Output of a DFT surrogate for real and hypothetical materials (not first-principles results):

ML-r²SCAN run on Si2FeZn3 [Fmm2] finished: bulk elastic modulus = 110 GPa
ML-r2SCAN+rVV10 run on InSb2Se3 [P-1] finished: bulk elastic modulus = 23 GPa
ML-r2SCAN+rVV10 run on ZrNiGeAs [P4/nmm] finished: unscreened plasma frequency = 3.9 eV
ML-r2SCAN+U run on Ti2V2O5 [P4/mmm] finished: formation energy from the elements = -2.7 eV/atom
ML-RPBE run on MnFe2Pt [P4/mmm], (111) surface finished: N adsorption energy (RPBE) = -0.5 eV
ML-r2SCAN+rVV10 with HSE06 band edges run on film of Pt(100) on AgSbF6(100) (remark: this method failed a lab check) finished: barrier height ΦBn = 1.4 eV
ML-r2SCAN+rVV10 run on Cd(0001) grown on BaO2(001) (remark: this method failed a lab check) finished: work of separation per unit area = 0.6 J m⁻²
ML-HSE run on glassy Ge–Se–S (22 at.% Ge, 39 at.% Se and 39 at.% S) (remark: a learned potential made the glass) finished: predicted band gap Eg excluding band-tail states = 2.7 eV
ML-r2SCAN+rVV10 run on RbTmO2(10-14) grown on TiN(100), fit 2 (remark: this method failed a lab check) finished: work of separation per unit area = 0.9 J m⁻²
ML-r2SCAN+rVV10 run on Sr3TaSi2Rh3 [Fmm2] finished: unscreened plasma frequency = 2.4 eV
ML-r2SCAN+rVV10 with HSE06 band edges run on film of Pt(111) on Sb2Te2Se(0001) (remark: this method failed a lab check) finished: barrier height ΦBn = -0.1 eV
ML-r2SCAN+rVV10 with HSE06 band edges run on film of Ti3B4(001) on Lu2Si2O7(110) (remark: this method failed a lab check) finished: barrier height ΦBn = 1.4 eV
ML-r2SCAN+rVV10 run on monolayer SnO on Co(0001) finished: unrelaxed W_sep = 1.6 J m⁻²
ML-r2SCAN with HSE06 band edges run on Ba3Zr2O7 [I4/mmm], F on O's site (remark: further charges may be stable) finished: (+/0) level relative to the valence band maximum = 4.7 eV
an ML model of a learned potential run on glassy Si-Sc-Ti-O-N (cation ratio Si:Sc:Ti = 72:23:5, N/(N+O) = 0.27) finished: density = 2.8 g/cm3
ML-r2SCAN+rVV10 run on La4CuTe3 [Cmmm], neutral Cu vacancy, Cu-rich finished: ΔEf = 0.4 eV
ML-r²SCAN run on Sn3CaO4 [Pm] finished: r2SCAN high-frequency relative permittivity = 6.4
ML-HSE06+SOC run on AlGaAs (25% Al)/AlP on a (001) GaAs substrate (remark: this method failed a lab check) finished: CBM of AlP relative to Al0.25Ga0.75As = -0.5 eV
ML-HSE run on Sr3Si2As4 [C2/c], C(As) defect (remark: further charges may be stable) finished: (0/−) level relative to the valence band maximum = 0.4 eV
ML-r2SCAN+rVV10 with HSE06 band edges run on α-In2Se3 monolayer (tetrahedral In down)/HfTe2 interface (remark: this method failed a lab check) finished: barrier height ΦBn = 0.9 eV
ML-HSE run on RbAg2Se2 [P4/mmm] finished: predicted E_gap = 0.0 eV
ML-r²SCAN run on Gd4PSe3 [R-3m] finished: modulus of elasticity in shear = 46 GPa
ML-r2SCAN+rVV10 run on Ag2GaScTe2S2 [P1] finished: bulk elastic modulus = 45 GPa
ML-r2SCAN and HSE06 run on AuCu2HfBr6F5 [C222] finished: static relative permittivity = 7